Properties predicted by machine learning for known or invented materials:

1L GaSe supported on Sb(0001) / ML-r2SCAN+rVV10 / unrelaxed work of separation 0.22 J/m²
Zn2Cu3O5 (Cmmm) / ML-DFT-r2SCAN / mean linear thermal expansion at 300 K 9.8 ppm/K
Ti(CO3)2 (C2/c) / ML-DFT-r2SCAN / predicted band gap 2.77 eV
Y2GeTe (I41/amd) / ML-DFT-r2SCAN / shear modulus 42.7 GPa
Be3Tl on a-HfO2 / ML-DFT-r2SCAN (remark: a learned potential made the glass) / unrelaxed work of separation 2.51 J/m²
Ti4FeRu5 (P4/mmm), (110) facet / ML-DFT-r2SCAN / work function 4.54 eV
LaCo2As3 (Cmme) / ML-DFT-HSE06 / predicted band gap 0.00 eV
ScN (Fm-3m), substitutional palladium impurity at the scandium site (Pd_Sc), optimal growth conditions for forming the defect / ML-r2SCAN with HSE06 band edges (remark: further charges may be stable) / formation energy with Fermi level in mid gap 4.08 eV